At the ML-r2SCAN+rVV10 level, YMg3AsP2 (Pmn21) (temperature: 300) shows a κ_L (avg., isotopically pure, 300 K, r2SCAN-BTE) of 3.7 W m-1 K-1. According to ML-DFT (r2SCAN), a neutral O vacancy in Ag3NbNa2O6 (C2/m) (O-rich) has a formation enthalpy of 1.29 eV. At the ML-DFT (r2SCAN) level, the (001) surface plane of LiTa3O8 (P21/c) (from the bulk band edges) shows an ionization energy of 9.42 eV. According to ML-DFT (r2SCAN), a-SiO2/a-HfO2 (oxide layer: 75% Gd + 25% Bi) (remark: a learned potential made the glass; this method failed a lab check; the HfO2 is largely crystalline) has a threshold-voltage change (ΔV_TH) of -0.570 V. At the ML-r2SCAN+U level, a neutral oxygen vacancy in Ni2Mn3O8 (C2/m) (oxygen chemical potential at its upper limit) shows a formation enthalpy of 3.25 eV. At the ML-DFT (r2SCAN) level, Nb(SeO3)Cl (Pnma) shows an electron effective mass of 1.75 m_e. At the ML-RPBE level, the (112) surface plane of Hf3Zr8Al5N12 (I-4) shows a H adsorption energy (RPBE) of -0.74 eV. According to ML-HSE06 + spin-orbit coupling, the junction between In0.25Ga0.75As0.0625Sb0.9375 and In0.25Al0.5625Ga0.1875As0.25Sb0.75 on InAs(001) (remark: this method failed a lab check) has a valence band offset of In0.25Ga0.75As0.0625Sb0.9375 with respect to In0.25Al0.5625Ga0.1875As0.25Sb0.75 of 0.40 eV. At the ML-DFT (r2SCAN) level, a-SiO2/a-HfO2 (oxide layer: 75% Yb + 25% Ga) (remark: a learned potential made the glass; this method failed a lab check; the HfO2 is largely crystalline) shows a threshold-voltage change (ΔV_TH) of -0.182 V. According to ML-r2SCAN+rVV10 with HSE06 band edges, the single-layer MoSSe (Se side down)/HfSiS interface (remark: this method failed a lab check) has an n-type barrier height of 1.17 eV. According to an ML model of the study of a defect (r2SCAN+rVV10, against HSE06's band edges), hydrogen at an interstitial site in Ca2MgSnTe4 (R-3m) (remark: further charges may be stable) has a defect formation energy E_f (E_F at midgap, most favorable chemical potentials) of 1.48 eV. At the ML-r2SCAN+rVV10 level, VS2Br2 (2L) (remark: this method failed a lab check) shows a work of adhesion of 0.220 J m-2. At the ML-DFT-PBEsol level, a neutral Ca vacancy in CaPtGe (Pnma) (Ca-rich) shows a formation enthalpy of 3.05 eV. At the ML-r2SCAN+rVV10 level, Ti0.83B0.15Ge0.02O1.925 glass (remark: a learned potential made the glass) shows an energy of formation of -3.13 eV/atom. At the ML-r2SCAN+rVV10 level, the (111) surface plane of Sb4Te2Se2SO (P-1) shows an ionization energy of 5.19 eV. According to ML-r2SCAN+rVV10, the Pd(001)/TaC(110) (rock salt type) interface (remark: this method failed a lab check) has an interfacial work of separation of 4.53 J m-2. At the ML-DFT (r2SCAN) level, MgIrSi3 (Cmmm) shows a plasma energy of 4.36 eV. According to ML-r2SCAN+D3, Sb7Si24Te69 glass (remark: a learned potential made the glass) has a ΔE_f of 0.03 eV/atom. At the ML-DFT (r2SCAN) level, the (11-20) surface plane of Cd12In4Bi3BO24 (R3m) shows a γ_surf of 0.79 J m-2. At the ML-DFT (r2SCAN) level, LaIr2 deposited on Si(001), with Te segregated at the interface shows a γ_int of -0.10 J m-2. According to ML-DFT (r2SCAN), ZnGeSbAs (Cc) has an electronic contribution to the dielectric constant from r2SCAN of 16.3. According to ML-DFT (r2SCAN), Si0.56Sc0.44O1.78 glass (remark: a learned potential made the glass) has a ΔE_f of -3.22 eV/atom. According to ML-r2SCAN+rVV10 with HSE06 band edges, Im-3m W(111) on I4/mmm Sr2ZnN2(110) (remark: this method failed a lab check) has an n-type barrier height of 0.01 eV. According to ML-hybrid DFT (HSE06), Sr3Y4O9 (Cc) has a static dielectric constant of 19.9. According to ML-r2SCAN, quasi-harmonic to first order, TaNbGeP (P-6m2) has a mean linear thermal expansion coefficient at 300 K from r2SCAN of 6.8 ×10⁻⁶ K⁻¹. According to ML-r2SCAN with HSE06 band edges, a zinc vacancy in InZnSeF (P4/nmm) (under the most favorable growth conditions for the defect) (remark: further charges may be stable) has a ΔH_f (E_F = E_VBM + E_g/2) of -0.09 eV. At the ML-DFT (r2SCAN) level, the (100) surface plane of La3Si6N11 (P4bm) shows a γ_surf of 2.04 J m-2. At the ML-DFT (r2SCAN) level, the (0001) surface of CaZrO3 (R-3) shows an ionization energy of 4.29 eV. According to ML-r2SCAN+rVV10, the (010) surface plane of MoNi3As3 (Pmmn) has an E_vac − E_F of 4.94 eV. At the ML-DFT (r2SCAN) level, Al0.56La0.17Si0.15Y0.12O1.575 glass (remark: a learned potential made the glass) shows a predicted energy gap including band tails of 4.30 eV. According to ML-HSE06 + spin-orbit coupling, AlAs/Si0.84375Ge0.15625 on Ge(001) (remark: this method failed a lab check) has a valence band offset of AlAs with respect to Si0.84375Ge0.15625 of -0.59 eV. At the ML-DFT (r2SCAN) level, CrIrGa2 (Fm-3m) shows a plasma energy of 4.90 eV.